Rough figures, taken from calculations and perturbed at random

According to approximate HSE06, S on O's site next to interstitial H in monoclinic HfO2 in P21/c (remark: S_O–H_i(+5) may not be converged; a level of S_O–H_i may be missing) has a binding energy of the +5 complex of -0.64 eV.